CrSi2 (P6_222), arsenic on the silicon site (AsSi)
functional: ML-HSE06
remark: further charges may be stable
ε(+/0) − Ev: 0.98 eV

TiBa2Se4 (P2_1/m), aluminum on the titanium site (AlTi)
functional: ML-DD-RSH-CAM
remark: further charges may be stable
ε(+/0) − Ev: 0.63 eV

AlHg2CuSe4 (I-4), magnesium on the copper site (MgCu)
functional: ML-HSE06
remark: further charges may be stable
ε(+/0) − Ev: 0.84 eV

Mo2Sr5N7 (P-1), carbon on the nitrogen site (CN)
functional: ML-r²SCAN with HSE06 band edges
remark: further charges may be stable
ε(+/0) − Ev: 0.22 eV

cation-ordered wurtzite WZn3N4, nitrogen vacancy (VN)
functional: ML-DD-RSH-CAM
remark: further charges may be stable
ε(+/0) − Ev: 2.82 eV

AlIn3As4 (P-43m), tin on the indium site (SnIn)
functional: ML-r²SCAN+rVV10 with HSE06 band edges
remark: further charges may be stable
ε(+/0) − Ev: 1.05 eV

Pb5ZrTi4O15 (Cmm2), Au on Zr's site
functional: ML-HSE06
remark: further charges may be stable
ε(+/0) − Ev: 0.41 eV

Li2CN2 (I4/mmm), Mg on Li's site
functional: ML-DD-RSH-CAM
remark: further charges may be stable
ε(+/0) − Ev: 5.66 eV

Sb2AsS2 (C2/m), interstitial H
functional: ML-DD-RSH-CAM
remark: further charges may be stable
ε(+/0) − Ev: 0.59 eV

CaCu2S2 (P-3m1), Mg on Cu's site
functional: ML-r²SCAN with HSE06 band edges
remark: further charges may be stable
ε(+/0) − Ev: 2.43 eV

orthorhombic FeSi2, phosphorus on the silicon site (PSi)
functional: ML-r²SCAN with HSE06 band edges
remark: further charges may be stable
ε(+/0) − Ev: 1.41 eV

PbIr2S4 (P21/m), F on S's site
functional: ML-DD-RSH-CAM
remark: further charges may be stable
ε(+/0) − Ev: 0.78 eV